Estimates for ideal, clean interfaces

TiO (20-1) [C2/m] on a LaGa2 (10-12) [P6/mmm] substrate / ML-predicted r²SCAN+rVV10 / W_sep 1.61 J/m^2
I4mm BaSrTi2O6(100) [perovskite (110)] on Pa-3 PtP2(110) / ML-predicted r²SCAN+rVV10 / W_sep 1.44 J/m^2
NaBr (100) [Fm-3m] on an Ag2SO4 (001) [Fddd] substrate / ML-predicted r²SCAN+rVV10 / W_sep 0.51 J/m^2
Zn2SnO4 (010) [Imma] [spinel (110)] on a LiI (110) [Fm-3m] substrate / ML-predicted r²SCAN+rVV10 / W_sep 1.13 J/m^2
CuInSe2 (101) [I-42d] on a CsH (110) [Fm-3m] substrate / ML-predicted r²SCAN+rVV10 / W_sep 0.79 J/m^2
HfMo2 (111) [Fd-3m] on a TaBO4 (110) [I41/amd] substrate / ML-predicted r²SCAN+rVV10 (remark: this method failed a lab check: work of separation) / W_sep 3.11 J/m^2
TiC (100) [Fm-3m] on a LuS (100) [Fm-3m] substrate / ML-predicted r²SCAN+rVV10 / W_sep 1.63 J/m^2
V (110) [Im-3m] on an AuSn (10-10) [P63/mmc] substrate / ML-predicted r²SCAN+rVV10 / W_sep 3 J/m^2
P63/mmc TiSe(10-10) on Fdd2 Y3Ge5(010) / ML-predicted r²SCAN+rVV10 / W_sep 1.17 J/m^2
Fe (110)–Sr-terminated cubic perovskite-structured SrMoO3 (001) interface / ML-predicted r²SCAN+rVV10 (remark: this method has passed no lab check, and failed one on pairs that react) / W_sep 1.39 J/m^2
ScAlO3 (100) [Pnma] on a Ba3W2O9 (01-12) [R-3c] substrate / ML-predicted r²SCAN+rVV10 / W_sep 0.93 J/m^2
R-3m NaScO2(0001) on Fdd2 PtF4(010) / ML-predicted r²SCAN+rVV10 / W_sep 1.53 J/m^2
R-3m NaLuS2(10-14) on F-43m GaSb(100) / ML-predicted r²SCAN+rVV10 / W_sep 0.45 J/m^2
Ta3AlC2 (0001) [P63/mmc] on a KF (100) [Fm-3m] substrate / ML-predicted r²SCAN+rVV10 (remark: this method failed a lab check: work of separation) / W_sep 0.42 J/m^2
Pnma LaLuO3(001) on Fm-3m PbSe(110) / ML-predicted r²SCAN+rVV10 / W_sep 1.06 J/m^2
Mo2B (001) [I4/mcm] on a BaTe3 (001) [P-421m] substrate / ML-predicted r²SCAN+rVV10 (remark: this method failed a lab check: work of separation) / W_sep 2.92 J/m^2
I-42d AgAlTe2(110) on F-43m ZrCoBi(110) / ML-predicted r²SCAN+rVV10 / W_sep 1.67 J/m^2
R-3 BaSnF6(11-20) on I4/mmm Ca4P2O(001) / ML-predicted r²SCAN+rVV10 / W_sep 0.51 J/m^2
Cd (0001)–rhombohedral trifluoride-structured AlF3 (11−20) interface / ML-predicted r²SCAN+rVV10 (remark: this method failed a lab check: a work of adhesion's change between two substrates) / W_sep 0.25 J/m^2
ScAl3 (111) [Pm-3m] on an AlPO4 (0001) [P3121] substrate / ML-predicted r²SCAN+rVV10 (remark: this method failed a lab check: work of separation) / W_sep 1.43 J/m^2
F-43m AlSb(110) on F-43m InAs(100) / ML-predicted r²SCAN+rVV10 / W_sep 0.89 J/m^2
Fd-3m MgCu2(111) on I4/mmm Ba2ZrO4(001) / ML-predicted r²SCAN+rVV10 (remark: this method failed a lab check: work of separation) / W_sep 1.43 J/m^2
Pd (100) [Fm-3m] on a Li2O (111) [Fm-3m] substrate / ML-predicted r²SCAN+rVV10 (remark: this method failed a lab check: work of separation) / W_sep 1.02 J/m^2
NiSb (10-10) [P63/mmc] on a NdOBr (001) [P4/nmm] substrate / ML-predicted r²SCAN+rVV10 (remark: this method failed a lab check: work of separation) / W_sep 0.23 J/m^2